Estimates, from a fitted model

# ML-estimated fundamental gap [eV]
GaBi2Se2I3O7 | 2.54
Ba1.5Mg0.5Cu7As6O24 | 2.54
LiMg0.94Sn0.06P | 2.00
Ge0.64Sn0.36O2 | 4.07
In0.2Ga0.7As0.3P0.8 | 1.88
OH3CCl3 | 5.56
LaBiS3 | 0.97
AuC2ClF8P4S2 | 3.32
MnZn4Te5 | 2.26
CsYZn0.2Cd0.8Se3 | 2.49
TiS0.4Se1.6 | 0.19
Ba3B0.99Bi1.01S6 | 2.11
Li2Zn2Si6O15 | 6.99
MnN4 | 3.43
SnAl2GeO6 | 3.92
FeH6Pd4O6 | 1.35